ML estimates for known or invented materials:

Ni3PtCu2 (Cmmm) was studied in ML-r²SCAN, where its σ_abs/V for a small spherical nanoparticle in water at λ = 400–700 nm equals 16.7 μm²/μm³.

Within ML-r²SCAN, Y2NiZn4Al3 (P-4m2) is found to have a σ_abs/V for a small spherical nanoparticle in water at λ = 400–700 nm of 17.6 μm²/μm³.

TaRh6Sn (P4/mmm) was studied in ML-r²SCAN, where its σ_abs/V for a small spherical nanoparticle in water at λ = 400–700 nm equals 8.39 μm²/μm³.

Within ML-r²SCAN, Mn6AlGa3Fe2Cu12 (P4/mmm) is found to have a σ_abs/V for a small spherical nanoparticle in water at λ = 400–700 nm of 21.3 μm²/μm³.

Within ML-r2SCAN+rVV10, BaCaNi21SbPt11 (R3m) is found to have a σ_abs/V for a small spherical nanoparticle in water at λ = 400–700 nm of 15.9 μm²/μm³.

Zn2CuSbP (Cmc2_1) was studied in ML-r2SCAN+rVV10, where its σ_abs/V for a small spherical nanoparticle in water at λ = 400–700 nm equals 9.9 μm²/μm³.

Within ML-r²SCAN, Y3Co10Sn3P3Ru8 (P-4m2) is found to have a σ_abs/V for a small spherical nanoparticle in water at λ = 400–700 nm of 13.0 μm²/μm³.

Within ML-r²SCAN, V15CuAs3Pd8Pt8 (I4/mcm) is found to have a σ_abs/V for a small spherical nanoparticle in water at λ = 400–700 nm of 11.4 μm²/μm³.

Within ML-r²SCAN, Sc2PdAl6 (Fd-3m) is found to have a σ_abs/V for a small spherical nanoparticle in water at λ = 400–700 nm of 12.6 μm²/μm³.

Sc4SbSe2 (Cmcm) was studied in ML-r²SCAN, where its σ_abs/V for a small spherical nanoparticle in water at λ = 400–700 nm equals 21.6 μm²/μm³.

Within ML-r²SCAN, La3Ru2Ir2Ga4 (Immm) is found to have a σ_abs/V for a small spherical nanoparticle in water at λ = 400–700 nm of 14.8 μm²/μm³.

Within ML-r²SCAN, La3In2Al9 (Immm) is found to have a σ_abs/V for a small spherical nanoparticle in water at λ = 400–700 nm of 11.6 μm²/μm³.

Within ML-r²SCAN, Mg2Au2In (P4/mbm) is found to have a σ_abs/V for a small spherical nanoparticle in water at λ = 400–700 nm of 10.5 μm²/μm³.

Sc4Ge2Bi (R-3m) was studied in ML-r²SCAN, where its σ_abs/V for a small spherical nanoparticle in water at λ = 400–700 nm equals 14.2 μm²/μm³.

SrCaRh2Ge2 (P4mm) was studied in ML-r²SCAN, where its σ_abs/V for a small spherical nanoparticle in water at λ = 400–700 nm equals 21.6 μm²/μm³.

Within ML-r²SCAN, La3Au5 (P-62c) is found to have a σ_abs/V for a small spherical nanoparticle in water at λ = 400–700 nm of 25.9 μm²/μm³.